Surrogate-model predictions

| compound | space group | case | theory | migration barrier [eV] |
|---|---|---|---|---|
| 3C-SiC | F4̄3m | migration of the Cd_{C}–v_{C} pair, 2- charge state | ML-predicted DFT-r2SCAN | 4.68 |